rhombohedral Co3Fe3Ir2 (No. 160) by ML-r2SCAN → mean linear thermal expansion at 300 K 8.7 ppm/K
orthorhombic Al5Be4O11 (No. 38) by ML-r2SCAN → mean linear thermal expansion at 300 K 5.8 ppm/K
rhombohedral GeS (No. 160) by ML-r2SCAN+rVV10, quasi-harmonic to first order → mean linear thermal expansion at 300 K by r2SCAN 12.6 10⁻⁶/K
monoclinic Fe8NbZr2 (No. 12) by ML-r2SCAN → mean linear thermal expansion at 300 K 8.5 ppm/K
KLi11P4 (Pm-3m) by ML-r2SCAN+rVV10, quasi-harmonic to first order → mean linear thermal expansion at 300 K by r2SCAN 32.0 10⁻⁶/K
orthorhombic In4Pt6YZn5 (No. 25) by ML-r2SCAN, quasi-harmonic to first order → mean linear thermal expansion at 300 K by r2SCAN 12.6 10⁻⁶/K
cubic Pd3Te2 (No. 230) by ML-r2SCAN, quasi-harmonic to first order → mean linear thermal expansion at 300 K by r2SCAN 14.0 10⁻⁶/K
monoclinic Ba5Bi3Ir4Pd6Sb7 (No. 11) by ML-r2SCAN, quasi-harmonic to first order → mean linear thermal expansion at 300 K by r2SCAN 13.0 10⁻⁶/K
trigonal BaBiNa3Sb (No. 164) by ML-r2SCAN+rVV10, quasi-harmonic to first order → mean linear thermal expansion at 300 K by r2SCAN 25.6 10⁻⁶/K
tetragonal HfMg2O4 (No. 139) by ML-r2SCAN → mean linear thermal expansion at 300 K 8.4 ppm/K
tetragonal Cd2Cu13Ge3 (No. 119) by ML-r2SCAN, quasi-harmonic to first order → mean linear thermal expansion at 300 K by r2SCAN 19.6 10⁻⁶/K
monoclinic BiLiSc (No. 11) by ML-r2SCAN, quasi-harmonic to first order → mean linear thermal expansion at 300 K by r2SCAN 17.7 10⁻⁶/K
rhombohedral CN7NbTi4Zn5 (No. 160) by ML-r2SCAN, quasi-harmonic to first order → mean linear thermal expansion at 300 K by r2SCAN 8.9 10⁻⁶/K
Fe3Ir2 (I4/mmm) by ML-r2SCAN, quasi-harmonic to first order → mean linear thermal expansion at 300 K by r2SCAN 8.7 10⁻⁶/K
monoclinic Ba2Cl3Ga2O6PbSb (No. 15) by ML-r2SCAN, quasi-harmonic to first order → mean linear thermal expansion at 300 K by r2SCAN 13.0 10⁻⁶/K
Gd2Zr2O7 (R3m) by ML-r2SCAN, quasi-harmonic to first order → mean linear thermal expansion at 300 K by r2SCAN 9.5 10⁻⁶/K
cubic Ni5PtSe8 (No. 216) by ML-r2SCAN → mean linear thermal expansion at 300 K 10.4 ppm/K
ZnF2 (Fm-3m) by ML-r2SCAN, quasi-harmonic to first order → mean linear thermal expansion at 300 K by r2SCAN 15.8 10⁻⁶/K
NiCo3N2 (Imm2) by ML-r2SCAN, quasi-harmonic to first order → mean linear thermal expansion at 300 K by r2SCAN 7.8 10⁻⁶/K
monoclinic BaGa2MnNi4 (No. 12) by ML-r2SCAN, quasi-harmonic to first order → mean linear thermal expansion at 300 K by r2SCAN 13.9 10⁻⁶/K
hexagonal B7C (No. 187) by ML-r2SCAN → mean linear thermal expansion at 300 K 2.7 ppm/K
cubic B4MgNb4STc2 (No. 225) by ML-r2SCAN → mean linear thermal expansion at 300 K 6.8 ppm/K
MgSnSb2 (I-42d) by ML-r2SCAN+rVV10 → mean linear thermal expansion at 300 K 4.7 ppm/K
Ga5Al5Sb8As2 (P2) by ML-r2SCAN → mean linear thermal expansion at 300 K 5.9 ppm/K
triclinic AlO8Se2V (No. 2) by ML-r2SCAN → mean linear thermal expansion at 300 K 11.9 ppm/K
tetragonal AsAu (No. 109) by ML-r2SCAN → mean linear thermal expansion at 300 K 7.6 ppm/K
orthorhombic CsErMgTe3 (No. 63) by ML-r2SCAN+rVV10, quasi-harmonic to first order → mean linear thermal expansion at 300 K by r2SCAN 19.8 10⁻⁶/K
cubic GaMo3 (No. 223) by ML-r2SCAN, quasi-harmonic to first order → mean linear thermal expansion at 300 K by r2SCAN 6.1 10⁻⁶/K
trigonal CoIr2NiSi8 (No. 164) by ML-r2SCAN → mean linear thermal expansion at 300 K 7.7 ppm/K
columbite-type MgNb2O6 by ML-r2SCAN → mean linear thermal expansion at 300 K 6.4 ppm/K
monoclinic MoO3Sn (No. 14) by ML-r2SCAN, quasi-harmonic to first order → mean linear thermal expansion at 300 K by r2SCAN 7.5 10⁻⁶/K
cubic Al2Mg3Ni6 (No. 229) by ML-r2SCAN, quasi-harmonic to first order → mean linear thermal expansion at 300 K by r2SCAN 12.8 10⁻⁶/K